Calculated results with some random noise added

{"compound": "ZnTe", "space_group": "F-43m", "system": "migration of the Li_Zn–V_Zn pair, zinc-blende, triply negative", "method": "approximate r2SCAN", "remark": "The guest and the vacancy have formal charges of one sign, so they may repel, and be kept together only by the definition", "barrier to long-range migration in three dimensions [eV]": 1.45}
{"compound": "ZnO", "space_group": "P6_3mc", "system": "migration of the Ca_Zn–V_Zn pair, wurtzite, doubly negative", "method": "approximate HSE06", "migration barrier in the (0 0 1) plane [eV]": 0.66}
{"compound": "Si", "space_group": "Fd-3m", "system": "migration of the C_Si–V_Si pair, diamond-cubic, net charge 0, unpaired electrons: 2", "method": "approximate r2SCAN", "remark": "If the spin changes on the way, to 0 unpaired electrons, the barrier in r2SCAN could be as low as 2.46 eV; If the spin changes on the way, to 0 unpaired electrons, the barrier in HSE06 could be as low as 2.37 eV", "barrier to long-range migration in three dimensions [eV]": 2.7}
{"compound": "Sc2O3", "space_group": "Ia-3", "system": "Ge migration by the vacancy mechanism, bixbyite, on Sc's site, paired with a vacancy of Sc, charge -2", "method": "approximate r2SCAN", "barrier to long-range migration in three dimensions [eV]": 3}
{"compound": "Al2O3", "space_group": "C2/m", "system": "Mn migration by the interstitial mechanism, θ-phase, charge +2, unpaired electrons: 5", "method": "approximate r2SCAN", "barrier to migration in the [0 1 0] direction [eV]": 1}
{"compound": "ordered Hf0.5Zr0.5O2", "space_group": "Pc", "system": "Pd diffusing interstitially, ordered ferroelectric, net charge 0", "method": "approximate HSE06", "barrier to migration in the [1 0 0] direction [eV]": 0.64}
{"compound": "GeO2", "space_group": "P42/mnm", "system": "H migration by the interstitial mechanism, rutile, charge +1", "method": "approximate r2SCAN", "barrier to migration in the [0 0 1] direction [eV]": 0.97}
{"compound": "GaP", "space_group": "F-43m", "system": "Ge diffusing interstitially, zinc-blende, doubly positive", "method": "approximate HSE06", "barrier to long-range migration in three dimensions [eV]": 1.27}
{"compound": "InP", "space_group": "F-43m", "system": "Hf migration by the vacancy mechanism, zinc-blende, on In's site, paired with a vacancy of In, charge -2", "method": "approximate r2SCAN", "barrier to long-range migration in three dimensions [eV]": 1.46}
{"compound": "Cu2O", "space_group": "Pn-3m", "system": "P diffusing interstitially, cuprite, singly positive", "method": "approximate HSE06", "remark": "At the highest saddle the closed shell isn't the lowest electronic state", "barrier to long-range migration in three dimensions [eV]": 1.1}
{"compound": "LiTaO3", "space_group": "R3c", "system": "Sb migration by the interstitial mechanism, rhombohedral, charge +5", "method": "approximate HSE06", "migration barrier in the (0 0 1) plane [eV]": 4.36}
{"compound": "SnO", "space_group": "P4/nmm", "system": "Si migration by the interstitial mechanism, tetragonal, charge +2", "method": "approximate HSE06", "remark": "r2SCAN's barrier changed by +0.76 eV from the smaller supercell to the larger, so it may not be converged in the cell's size; The r2SCAN search in 216 sites also met a path whose top is at only about 1.3 eV", "migration barrier in the (0 0 1) plane [eV]": 1.55}
{"compound": "Si3N4", "space_group": "P63/m", "system": "Au migration by the interstitial mechanism, β-phase, charge -1", "method": "approximate r2SCAN", "barrier to migration in the [0 0 1] direction [eV]": 0.2}
{"compound": "Ti", "space_group": "P6_3/mmc", "system": "migration of the Sn_Ti–V_Ti pair, hcp", "method": "approximate r2SCAN", "migration barrier in the (0 0 1) plane [eV]": 0.4}